Ba2Ir2Al3 in C2/m by ML-r2SCAN meta-GGA → imaginary dielectric function ε2 (interband only) at 2 eV 12.0